Calculated results with some random noise added

approximate HSE06 predicts that a nearest-neighbor pair of interstitial H and Ti in place of one Hf atom in polar orthorhombic HfO2 has a E_B (neutral) of 2.2 eV.